K2Ba3Bi2P14 (potassium barium bismuth phosphide) in Pmc21; ML-HSE06 hybrid DFT; estimated bandgap energy 1.59 eV
Ge2(CN2)N2 in Aea2, missing N atom; ML-DD-RSH-CAM (remark: further charges may be stable); (0/-1) level relative to the valence band maximum 3.84 eV
Tl2Ag2ZrS4 in C2/m; ML-HSE06 hybrid DFT; estimated bandgap energy 1.30 eV
film of hexagonal TaS2(0001) on cubic LaN(100); ML-r2SCAN+rVV10 (remark: this method failed a lab check); interfacial work of separation 1.15 J m-2
C12H20N2O5 in P-1; ML-HSE06 hybrid DFT; electronic part of the relative permittivity (ε_el) 2.47
amorphous Zr34Nb28Hf27N11 oxide; ML-r2SCAN+rVV10 (remark: a learned potential made the glass); energy of formation ΔE_f -3.28 eV/atom
P-3m1 HfS2(0001) on Pnma GeSe(001); ML-r2SCAN+rVV10 (remark: this method failed a lab check); interfacial work of separation 0.24 J m-2
VGeSi in Cmcm, Ge migration by the interstitial mechanism, path: the easiest; ML-r2SCAN on a learned potential's paths; activation energy for migration 0.36 eV
Pt3Cu on amorphous SiO2; ML-r2SCAN meta-GGA (remark: a learned potential made the glass); unrelaxed interfacial separation energy per unit area 0.54 J m-2
BiRhS (bismuth rhodium sulfide) in P213; ML-r2SCAN meta-GGA; static k value 31.8
monolayer α-In2Se3 (tetrahedral In down) on Ag(111); ML-r2SCAN+rVV10 with HSE06 band edges (remark: this method failed a lab check); Schottky barrier height for electrons 0.17 eV
Cs3BiO3 (cesium bismuth oxide) in P213; ML-r2SCAN and r2SCAN+rVV10; electronic part of the relative permittivity (ε_el) 3.31